LaGaO3/NaSbO3 interface, pseudomorphic on SrHf0.25Ti0.75O3(001); an ML model of a dielectric-dependent hybrid + SOC (remark: this method failed a lab check); VBO (LaGaO3 − NaSbO3) 0.57 eV
β-(Sc0.25Ga0.75)2O3/β-Al1.25In0.25Ga0.5O3 interface, pseudomorphic on β-Ga2O3(010); an ML model of a dielectric-dependent hybrid + SOC (remark: this method failed a lab check); VBO (β-Sc0.5Ga1.5O3 − β-Al1.25In0.25Ga0.5O3) 0.19 eV
Ba0.5Pb0.5ZrO3/BaZrO3 interface, pseudomorphic on YLuO3(001); an ML model of a dielectric-dependent hybrid + SOC (remark: this method failed a lab check); VBO (Ba0.5Pb0.5ZrO3 − BaZrO3) 0.93 eV
CaSnO3/SrZr0.25Ti0.75O3 interface, pseudomorphic on KTaO3(001); an ML model of a dielectric-dependent hybrid + SOC (remark: this method failed a lab check); VBO (CaSnO3 − SrZr0.25Ti0.75O3) -0.84 eV
β-In0.5Ga1.5O3/β-Al0.25Ga1.75O3 on β-Al0.75In0.5Ga0.75O3(001); an ML model of a dielectric-dependent hybrid + SOC (remark: this method failed a lab check); VBO (β-In0.5Ga1.5O3 − β-Al0.25Ga1.75O3) 0.02 eV
LaScO3/KTaO3 interface, pseudomorphic on BiScO3(001); an ML model of a dielectric-dependent hybrid + SOC (remark: this method failed a lab check); VBO (LaScO3 − KTaO3) -0.04 eV
β-Al1.5In0.25Ga0.25O3/β-(Al0.625Ga0.375)2O3 interface, pseudomorphic on β-Ga2O3(001); an ML model of a dielectric-dependent hybrid + SOC (remark: this method failed a lab check); VBO (β-Al1.5In0.25Ga0.25O3 − β-Al1.25Ga0.75O3) -0.09 eV
β-(Al0.375Ga0.625)2O3/β-(In0.25Ga0.75)2O3 interface, pseudomorphic on β-Al0.5Ga1.5O3(010); an ML model of a dielectric-dependent hybrid + SOC (remark: this method failed a lab check); VBO (β-Al0.75Ga1.25O3 − β-In0.5Ga1.5O3) -0.07 eV
NaNbO3/BaZrO3 on KTaO3(001); an ML model of a dielectric-dependent hybrid + SOC (remark: this method failed a lab check); VBO (NaNbO3 − BaZrO3) 0.34 eV
β-(Al0.75Ga0.25)2O3/β-AlIn0.25Ga0.75O3 interface, pseudomorphic on β-Ga2O3(001); an ML model of a dielectric-dependent hybrid + SOC (remark: this method failed a lab check); VBO (β-Al1.5Ga0.5O3 − β-AlIn0.25Ga0.75O3) -0.14 eV
La0.5Y0.5LuO3/Sr0.5Ca0.5Sn0.5Ti0.5O3 on La0.5Bi0.5In0.5Lu0.5O3(001); an ML model of a dielectric-dependent hybrid + SOC (remark: this method failed a lab check); VBO (La0.5Y0.5LuO3 − Sr0.5Ca0.5Sn0.5Ti0.5O3) 0.65 eV
CaSnO3/Ba0.5Sr0.5TiO3 on KSbO3(001); an ML model of a dielectric-dependent hybrid + SOC (remark: this method failed a lab check); VBO (CaSnO3 − Ba0.5Sr0.5TiO3) -1.10 eV
β-(Al0.375Ga0.625)2O3/β-AlGaO3 interface, pseudomorphic on β-Al0.5In0.5GaO3(−201); an ML model of a dielectric-dependent hybrid + SOC (remark: this method failed a lab check); VBO (β-Al0.75Ga1.25O3 − β-AlGaO3) 0.08 eV
NaTa0.25Sb0.75O3/KTa0.75Sb0.25O3 on SrSn0.5Ti0.5O3(001); an ML model of a dielectric-dependent hybrid + SOC (remark: this method failed a lab check); VBO (NaTa0.25Sb0.75O3 − KTa0.75Sb0.25O3) -0.17 eV
Sr0.5Pb0.5HfO3/Ba0.5Pb0.5HfO3 interface, pseudomorphic on Ba0.5Pb0.5TiO3(001); an ML model of a dielectric-dependent hybrid + SOC (remark: this method failed a lab check); VBO (Sr0.5Pb0.5HfO3 − Ba0.5Pb0.5HfO3) 0.35 eV
SrSnO3/K0.5Na0.5NbO3 interface, pseudomorphic on SrHf0.25Ge0.75O3(001); an ML model of a dielectric-dependent hybrid + SOC (remark: this method failed a lab check); VBO (SrSnO3 − K0.5Na0.5NbO3) -0.65 eV
SrZr0.25Hf0.75O3/LaSc0.25Lu0.75O3 interface, pseudomorphic on CaHfO3(001); an ML model of a dielectric-dependent hybrid + SOC (remark: this method failed a lab check); VBO (SrZr0.25Hf0.75O3 − LaSc0.25Lu0.75O3) -0.95 eV
KTa0.25Sb0.75O3/La0.5Bi0.5Al0.25Lu0.75O3 interface, pseudomorphic on KTa0.75Sb0.25O3(001); an ML model of a dielectric-dependent hybrid + SOC (remark: this method failed a lab check); VBO (KTa0.25Sb0.75O3 − La0.5Bi0.5Al0.25Lu0.75O3) -1.68 eV
SrSnO3/SrHf0.25Ti0.75O3 interface, pseudomorphic on SrTiO3(001); an ML model of a dielectric-dependent hybrid + SOC (remark: this method failed a lab check); VBO (SrSnO3 − SrHf0.25Ti0.75O3) -0.77 eV
AgNbO3/Ba0.5Pb0.5SnO3 on CaZrO3(001); an ML model of a dielectric-dependent hybrid + SOC (remark: this method failed a lab check); VBO (AgNbO3 − Ba0.5Pb0.5SnO3) 0.74 eV
KTa0.25Sb0.75O3/PbTiO3 interface, pseudomorphic on LaGa0.5Sc0.5O3(001); an ML model of a dielectric-dependent hybrid + SOC (remark: this method failed a lab check); VBO (KTa0.25Sb0.75O3 − PbTiO3) -1.68 eV
CaZr0.75Hf0.25O3/NaSbO3 interface, pseudomorphic on SrTiO3(001); an ML model of a dielectric-dependent hybrid + SOC (remark: this method failed a lab check); VBO (CaZr0.75Hf0.25O3 − NaSbO3) 0.51 eV
La0.5Bi0.5InO3/LaIn0.5Lu0.5O3 on Ba0.5Sr0.5Zr0.75Sn0.25O3(001); an ML model of a dielectric-dependent hybrid + SOC (remark: this method failed a lab check); VBO (La0.5Bi0.5InO3 − LaIn0.5Lu0.5O3) 0.37 eV
La0.5Y0.5LuO3/LaScO3 interface, pseudomorphic on Sr0.5Pb0.5Sn0.75Ti0.25O3(001); an ML model of a dielectric-dependent hybrid + SOC (remark: this method failed a lab check); VBO (La0.5Y0.5LuO3 − LaScO3) 0.46 eV
Ba0.5Pb0.5ZrO3/LaSc0.5In0.5O3 on PrScO3(001); an ML model of a dielectric-dependent hybrid + SOC (remark: this method failed a lab check); VBO (Ba0.5Pb0.5ZrO3 − LaSc0.5In0.5O3) 0.60 eV
AgTa0.75Sb0.25O3/PbTiO3 interface, pseudomorphic on SrTiO3(001); an ML model of a dielectric-dependent hybrid + SOC (remark: this method failed a lab check); VBO (AgTa0.75Sb0.25O3 − PbTiO3) -0.70 eV
β-Ga2O3/β-Al1.25Ga0.75O3 on β-Ga2O3(001); an ML model of a dielectric-dependent hybrid + SOC (remark: this method failed a lab check); VBO (β-Ga2O3 − β-Al1.25Ga0.75O3) 0.19 eV
Sr0.5Pb0.5HfO3/KTaO3 interface, pseudomorphic on SrHfO3(001); an ML model of a dielectric-dependent hybrid + SOC (remark: this method failed a lab check); VBO (Sr0.5Pb0.5HfO3 − KTaO3) 0.71 eV
PbHf0.75Ge0.25O3/KTa0.5Nb0.5O3 interface, pseudomorphic on BaTiO3(001); an ML model of a dielectric-dependent hybrid + SOC (remark: this method failed a lab check); VBO (PbHf0.75Ge0.25O3 − KTa0.5Nb0.5O3) 0.82 eV
Ba0.5Pb0.5HfO3/BaSnO3 interface, pseudomorphic on PrScO3(001); an ML model of a dielectric-dependent hybrid + SOC (remark: this method failed a lab check); VBO (Ba0.5Pb0.5HfO3 − BaSnO3) 1.12 eV
β-Al0.25In0.25Ga1.5O3/β-(In0.125Ga0.875)2O3 interface, pseudomorphic on β-Al0.25Ga1.75O3(001); an ML model of a dielectric-dependent hybrid + SOC (remark: this method failed a lab check); VBO (β-Al0.25In0.25Ga1.5O3 − β-In0.25Ga1.75O3) 0.01 eV
PbTi0.25Ge0.75O3/SrZr0.25Ti0.75O3 interface, pseudomorphic on BaTiO3(001); an ML model of a dielectric-dependent hybrid + SOC (remark: this method failed a lab check); VBO (PbTi0.25Ge0.75O3 − SrZr0.25Ti0.75O3) 0.88 eV